Surrogate-model predictions

| formula | method | remark | result |
|---|---|---|---|
| silica(001) (I-42d)/cubic zinc thioaluminate (100) stack | ML-estimated r2SCAN+rVV10 | - | interface separation energy 2.07 J/m² |
| cubic zinc selenide (110)/cubic VFeSb(110) stack | ML-estimated r2SCAN+rVV10 | - | interface separation energy 1.94 J/m² |
| orthorhombic Ti<sub>3</sub>B<sub>4</sub>(001)/tetragonal ruthenium dioxide (100) stack | ML-estimated r2SCAN+rVV10 | - | interface separation energy 5.11 J/m² |
| orthorhombic Ca<sub>3</sub>SiO(001)/cubic gallium phosphide (110) stack | ML-estimated r2SCAN+rVV10 | - | interface separation energy 1.31 J/m² |
| P63/mmc Mg(0001) on Fm-3m TaN(100) | ML-estimated r2SCAN+rVV10 | - | interface separation energy 1.34 J/m² |
| P-421c Pd4Se(110) on I-42d AgInSe2(101) | ML-estimated r2SCAN+rVV10 | this method failed a lab check: work of separation | interface separation energy 1.92 J/m² |
| orthorhombic FeAl<sub>6</sub>(001)/cubic iron(110) stack | ML-estimated r2SCAN+rVV10 | - | interface separation energy 4.05 J/m² |
| rhombohedral thallium antimony telluride (0001)/cubic boron nitride (111)B stack | ML-estimated r2SCAN+rVV10 | - | interface separation energy 0.54 J/m² |
| interface between gold(111) and nickel disilicide (111) | ML-estimated r2SCAN+rVV10 | this method has passed no lab check, and failed one on pairs that react | work of interfacial separation per unit area 2.3 J/m² |
| trigonal silver subfluoride (10-10)/hexagonal InGaO<sub>3</sub>(11-20) stack | ML-estimated r2SCAN+rVV10 | this method failed a lab check: work of separation | interface separation energy 1.35 J/m² |
| hexagonal BaAg<sub>5</sub>(0001)/cubic aluminum arsenide (110) stack | ML-estimated r2SCAN+rVV10 | this method failed a lab check: work of separation | interface separation energy 1.15 J/m² |
| titanium disilicide (001) (Fddd)/tetragonal Ba<sub>2</sub>ZnN<sub>2</sub>(101) stack | ML-estimated r2SCAN+rVV10 | this method failed a lab check: work of separation | interface separation energy 0.66 J/m² |
| tetragonal NbPd<sub>3</sub>(112)/hexagonal thulium(10-10) stack | ML-estimated r2SCAN+rVV10 | - | interface separation energy 3.58 J/m² |
| rhombohedral LiPb(10-11)/monoclinic Ta<sub>6</sub>S(001) stack | ML-estimated r2SCAN+rVV10 | - | interface separation energy 2.51 J/m² |
| P-3m1 HfSe2(0001) on R-3c AlF3(10-11) | ML-estimated r2SCAN+rVV10 | - | interface separation energy 0.15 J/m² |
| Pm-3m LiTl(100) on Fm-3m NaI(100) | ML-estimated r2SCAN+rVV10 | this method failed a lab check: work of separation | interface separation energy 0.35 J/m² |